Estimates for ideal, clean interfaces

crystal  theory  remark  work of separation [J/m²]
NbBO<sub>4</sub> (100)/Cu<sub>2</sub>ZnGeSe<sub>4</sub> (101) interface  ML-r2SCAN+rVV10  -  0.43
cubic HfO<sub>2</sub> (110)/SrGd<sub>2</sub>O<sub>4</sub> (001) interface  ML-r2SCAN+rVV10  -  1.79
Pm-3m NdHg(110) on P6/mmm CoSn(20-21)  ML-r2SCAN+rVV10  -  2.12
LaZn<sub>5</sub> (10-10)/Cu<sub>3</sub>Ge (100) interface  ML-r2SCAN+rVV10  -  2.26
TbMg (110)/Cu<sub>3</sub>Au (111) interface  ML-r2SCAN+rVV10  -  2.77
ScB<sub>2</sub> (10-11)/CuAl (11-2) interface  ML-r2SCAN+rVV10  -  2.97
Pm-3m FeNi3(100) on P63mc GaN(10-10)  ML-r2SCAN+rVV10  this method failed a lab check: work of separation  2.72
I4/mcm Mo5Si3(100) grown on P6_3/mmc BaNiO3(11-20)  ML-r2SCAN+rVV10  this method failed a lab check: work of separation  4